Read every value below as a machine-learned estimate of what the stated method would give, not as a calculation or measurement. Some random noise has been added.

Note that the estimated HSE06 Eb (positive = bound) for neutral pair from neutral constituents for a La–Cu defect pair (La_W–Cu_W) in 2H-WS2 (P63/mmc) is 1.1 eV.
For the association energy (neutral pair from neutral constituents, positive means attraction) of Mo in an interstitial position adjacent to Hf in an interstitial position (Mo_{i}–Hf_{i}) in 4H-SiC, estimated HSE06 yields 2.9 eV.
For a system consisting of the La–W complex (La_Cd–W_i) in CdTe, the estimated HSE06 Eb (neutral defects, energy cost of separating the pair) is 0.7 eV.
The predicted binding energy (positive if they attract) (between neutral defects) for Mn on W's site next to interstitial Nb in 2H-WS2 (P63/mmc), using estimated HSE06, is 1.56 eV.
Method: estimated HSE06; property: binding energy (neutral defects, positive means attraction); structure: Ni on Zr's site next to interstitial Fe in ZrSiO4 (I41/amd); value: about 6.9 eV.
If you need the binding energy (neutral pair from neutral constituents, positive means attraction) for a complex of a scandium interstitial defect and a strontium vacancy in tetragonal SrTiO3, estimated HSE06 gives about 7.3 eV.
The predicted complex binding energy for neutral defects (energy released on pairing) for Te on O's site next to interstitial Au in Cu2O (Pn-3m), using estimated HSE06, is 0.68 eV.
Q: What is the estimated HSE06 binding energy (positive if they attract) (between neutral defects) for the vacancy-Sb pair (Va(Ga)–Sb(In)) in CuAu-I ordered In₀.₅Ga₀.₅As (atomically ordered alloy)? A: 2.28 eV.
If estimated HSE06 is used for Bi on Sc's site next to Sb on Sc's site in cubic Sc2O3 (Ia-3), the resulting E_bind (neutral pair from neutral constituents, positive = bound) is 1.1 eV.
Estimated HSE06 puts the binding energy (positive if they attract) (between neutral defects) for the (Ru(Ti)–S(i)) defect complex in rutile TiO2 at about 1.39 eV.
If estimated HSE06 is used for boron-site arsenic neighboring copper at an interstitial site in h-BN (P63/mmc), the resulting binding energy Eb for neutral defects (energy released on pairing) is about 2.3 eV.
Using estimated HSE06, we find that the E_bind for neutral defects (positive = bound) for Te on Se's site next to interstitial Ni in 2H-WSe2 (P63/mmc) is 0.0 eV.
The entry for interstitial Pd complexed with a substitutional Cl impurity at the C site in 4H-SiC records the estimated HSE06 E_bind for neutral defects (positive means attraction) as 2.37 eV.
For the O–Sc complex (O_i–Sc_i) in sinoite (disilicon dinitride oxide), estimated HSE06 gives the E_b (neutral defects, isolated defects minus complex) as about 5.5 eV.
The binding energy (positive if they attract) (between neutral defects) obtained with estimated HSE06 for C on Ga's site next to N on O's site in β-Ga2O3 (C2/m) is 2.7 eV.
Based on estimated HSE06, the pairing energy for neutral defects (energy released on pairing) for a defect pair of substitutional Na on the Si site and substitutional Mo on the Si site in 4H-SiC is estimated at 1.58 eV.
For manganese replacing indium neighboring an interstitial chromium atom in zinc blende InP (F-43m), estimated HSE06 gives the binding energy (positive if they attract) (between neutral defects) as about 1.52 eV.
